A fitted model's guesses for materials that may not exist (not simulated directly).

We ran ML-r2SCAN meta-GGA on a (102)-oriented surface of tetragonal ordered In$_{0.25}$Sc$_{0.75}$N [I$\bar{4}$2m, tetragonal] and found that its valence band maximum below the vacuum level is 4.07 eV. We ran ML-r2SCAN meta-GGA on the (11-20) surface of NdMoN3 [R3c] (remark: 4f levels left out) and found that its valence band maximum below the vacuum level is 5.54 eV. We ran ML-r2SCAN meta-GGA on a (101)-oriented surface of monoclinic C$_{16}$H$_{16}$O$_{5}$ [P2$_{1}$, monoclinic] and found that its valence band maximum below the vacuum level is 5.68 eV. We ran ML-r2SCAN meta-GGA on a (100)-oriented surface of orthorhombic Li$_{2}$AgAs [Pnma, orthorhombic] and found that its valence band maximum below the vacuum level is 3.10 eV. We ran ML-r2SCAN meta-GGA on a (100)-oriented surface of tetragonal NiMg$_{3}$O$_{4}$ [I4/mmm, tetragonal] and found that its valence band maximum below the vacuum level is 4.66 eV. We ran ML-r2SCAN meta-GGA on a (100)-oriented surface of tetragonal NaNbN$_{2}$ [I$\bar{4}$2d, tetragonal] and found that its valence band maximum below the vacuum level is 3.40 eV. When the (010) surface of TiO2 [Pmn21] is calculated with ML-r2SCAN+U, the valence band maximum below the vacuum level is 8.18 eV. When a (310)-oriented surface of orthorhombic LaNb$_{3}$O$_{9}$ [Cmcm, orthorhombic] is calculated with ML-r2SCAN meta-GGA, the valence band maximum below the vacuum level is 6.76 eV. When a (11$\bar{2}$0)-oriented surface of rhombohedral K$_{2}$YCl$_{5}$ [R$\bar{3}$m, rhombohedral] is calculated with ML-r2SCAN meta-GGA, the valence band maximum below the vacuum level is 7.08 eV. We ran ML-r2SCAN+rVV10 on a (120)-oriented surface of hanawaltite (Hg$_{7}$O$_{3}$Cl$_{2}$) and found that its valence band maximum below the vacuum level is 5.97 eV. We ran ML-r2SCAN+U+rVV10 on a (110)-oriented surface of zincochromite (zinc chromite) and found that its valence band maximum below the vacuum level is 5.08 eV. When a (110)-oriented surface of monoclinic nickel(II) metavanadate [C2/c, monoclinic] is calculated with ML-r2SCAN+U+rVV10, the valence band maximum below the vacuum level is 8.73 eV. We ran ML-r2SCAN meta-GGA on a (001)-oriented surface of monoclinic NaLi$_{2}$TaSi$_{4}$O$_{12}$ [C2, monoclinic] and found that its valence band maximum below the vacuum level is 5.96 eV. When a (102)-oriented surface of monoclinic hafnium pyroarsenate [P2$_{1}$, monoclinic] is calculated with ML-r2SCAN meta-GGA, the valence band maximum below the vacuum level is 8.09 eV. When a (100)-oriented surface of monoclinic InHfO$_{3}$F [P2$_{1}$/c, monoclinic] is calculated with ML-r2SCAN+rVV10, the valence band maximum below the vacuum level is 7.64 eV. When a (10$\bar{1}$)-oriented surface of triclinic Li$_{4}$CaP$_{2}$ [P$\bar{1}$, triclinic] is calculated with ML-r2SCAN meta-GGA, the valence band maximum below the vacuum level is 3.19 eV. We ran ML-r2SCAN meta-GGA on a (100)-oriented surface of orthorhombic manganese orthostannate [Pnma, orthorhombic] and found that its valence band maximum below the vacuum level is 4.22 eV. We ran ML-r2SCAN meta-GGA on a (10$\bar{1}$)-oriented surface of monoclinic GeB$_{2}$O$_{5}$ [C2, monoclinic] and found that its valence band maximum below the vacuum level is 8.21 eV. We ran ML-r2SCAN meta-GGA on the (110) surface of MgV3Si2O8 [C2/c] and found that its valence band maximum below the vacuum level is 3.77 eV. We ran ML-r2SCAN meta-GGA on a (10$\bar{1}$4)-oriented surface of rhombohedral MgHfN$_{2}$ [R$\bar{3}$m, rhombohedral] and found that its valence band maximum below the vacuum level is 4.21 eV. We ran ML-r2SCAN+rVV10 on the (001) surface of NaV3O8 [P21/m] and found that its valence band maximum below the vacuum level is 7.21 eV. When a (011)-oriented surface of orthorhombic AgZnGaS$_{3}$ [C222$_{1}$, orthorhombic] is calculated with ML-r2SCAN+rVV10, the valence band maximum below the vacuum level is 6.17 eV. When a (001)-oriented surface of chalcopyrite copper iron diselenide is calculated with ML-r2SCAN meta-GGA, the valence band maximum below the vacuum level is 5.65 eV. When a (010)-oriented surface of monoclinic Na$_{4}$HgSe$_{3}$ [Cc, monoclinic] is calculated with ML-r2SCAN+rVV10, the valence band maximum below the vacuum level is 4.49 eV.